ML-r2SCAN+U gives Y2K2O7 [P-1] (at 300 K) a kL (no isotope scattering) of 2.47 W/mK. ML-DFT-HSE06 gives LaCoOS [P63mc, no. 186] an optical permittivity ε_opt of 6.68.